Surrogate-model predictions

1. bixbyite In2O3, lanthanum on the indium site paired with a Si_In substitution: surrogate HSE06 Fermi-level-dependent binding energy at the conduction band's bottom 0.39 eV
2. α-Al2O3 [R-3c], complex of a Sn atom occupying an Al site and Te at an O site: estimated HSE06 binding energy of the pair in charge state +3 -0.5 eV
3. monoclinic ZrO2, Sb on the Zr sublattice next to one Sr atom in place of a host Zr atom: ML-estimated HSE06 binding energy (positive if they attract) (between neutral defects) 2.92 eV
4. silicon, first-neighbour pair formed by an extra Fe atom between lattice sites and N occupying one Si site: ML-predicted HSE06 energy lowering upon pairing, N_Si(-1) + Fe_i(0) → N_Si–Fe_i(-1) 1.14 eV
5. cubic ZnS, Ga on S's site next to interstitial Na: ML-HSE06 binding energy (positive if they attract) (Ga_S(+1) + Na_i(+1) → Ga_S–Na_i(+2)) -0.13 eV
6. bixbyite Sc2O3, N_O-Fe_i complex: ML-HSE06 binding energy (positive if they attract) (N_O(-1) + Fe_i(0) → N_O–Fe_i(-1)) 0.34 eV
7. HfO2 [Pca21], Ni_Hf-V_O pair: ML-estimated HSE06 binding energy of the pair in charge state 0 1.82 eV
8. wurtzite AlN, complex of substitutional Mn on the Al sublattice and a V_N vacancy: ML-predicted HSE06 binding energy when E_F lies at the valence band's top -1.17 eV
9. HfZrO4 [Pc], Fe at a site normally held by Zr and substitutional Al on the Zr site on neighbouring sites, an ordered alloy: ML-estimated HSE06 pair binding energy (Al_Zr(-1) + Fe_Zr(-4) → Al_Zr–Fe_Zr(-5)) -0.15 eV
10. zinc-blende AlAs, Ga on Al's site next to a vacancy of As: ML-HSE06 pair binding energy (Ga_Al(0) + v_As(+3) → Ga_Al–v_As(+3)) 0.24 eV
11. diamond, 1NN complex of one O atom in place of a host C atom with a single Co interstitial: estimated HSE06 binding energy for O_C(0) + Co_i(+1) → O_C–Co_i(+1) 1.93 eV
12. hexagonal BN, complex of the Y_B substitutional defect and an extra K atom between lattice sites at nearest-neighbour separation: ML-predicted HSE06 binding energy evaluated at mid-gap 0.9 eV